# Approximate values from a learned model for known or invented materials (not simulated directly)

When rhombohedral Pt₆Ir₂Si (R3̄m, #166) is calculated with ML-DFT-r2SCAN, the Debye sound velocity vD is 2.23 km/s.

We ran ML-DFT-r2SCAN on orthorhombic Al₂NbHf₃Si₃ (Fmmm, #69) and found that its Debye sound velocity vD is 3.71 km/s.

When tetragonal Rh₄Ag₂Al₉Gd₃Ca₂ (I4/mmm, #139) is calculated with ML-DFT-r2SCAN, the Debye sound velocity vD is 3.06 km/s.

We ran ML-DFT-r2SCAN on trigonal Ga₂Nb₄CN (P3̄m1, #164) and found that its Debye sound velocity vD is 4.08 km/s.

When orthorhombic AlCo₃Si₄Bi (Amm2, #38) is calculated with ML-DFT-r2SCAN, the Debye sound velocity vD is 3.45 km/s.

We ran ML-DFT-r2SCAN on orthorhombic YSr₃S₄ (Cmmm, #65) and found that its Debye sound velocity vD is 3.60 km/s.

When monoclinic In₄V₃Sc₆S₁₈ (Pm, #6) is calculated with ML-DFT-r2SCAN, the Debye sound velocity vD is 3.13 km/s.

When trigonal In₂Sn₃Sc₄ (P3̄m1, #164) is calculated with ML-DFT-r2SCAN, the Debye sound velocity vD is 2.55 km/s.

When tetragonal SnCoCa (P4/nmm, #129) is calculated with ML-DFT-r2SCAN, the Debye sound velocity vD is 2.71 km/s.

We ran ML-DFT-r2SCAN on hexagonal Al₂Ni₃La (P6₃/mmc, #194) and found that its Debye sound velocity vD is 3.00 km/s.

We ran ML-DFT-r2SCAN on monoclinic GaInAg₆Sr₂ (C2/m, #12) and found that its Debye sound velocity vD is 1.64 km/s.

When trigonal Sc₇B₈N₂H₂ (P3m1, #156) is calculated with ML-DFT-r2SCAN, the Debye sound velocity vD is 6.84 km/s.

When orthorhombic Ca₆Ge₂Si (Immm, #71) is calculated with ML-DFT-r2SCAN, the Debye sound velocity vD is 3.68 km/s.

We ran ML-DFT-r2SCAN on hexagonal SnCa₉Ge₂ (P6₃/mmc, #194) and found that its Debye sound velocity vD is 3.07 km/s.

We ran ML-DFT-r2SCAN on tetragonal NiTa₈ (I4/mmm, #139) and found that its Debye sound velocity vD is 2.28 km/s.

We ran ML-r2SCAN+rVV10 on rhombohedral CoPSe₃ (R3̄, #148) and found that its Debye sound velocity vD is 2.31 km/s.